# Properties predicted by machine learning for possibly hypothetical materials (not calculations)

## V6Cr3Mn (space group P21/m), (100) surface plane
ML-r²SCAN results
electron work function: 3.8 eV